Predictions of a model fitted to DFT for materials that may not exist.

Within ML-DFT (r2SCAN), the barium–tin anti-site defect pair in SnBaAs₂ (I4̄2d) (charge: 0) is found to have a total energy change on exchanging the positions of two nearby atoms of 2.88 eV. PdFeHf₄ (P4/mcc) was studied in ML-DFT (r2SCAN), where its estimated band gap E_g equals 0.00 eV.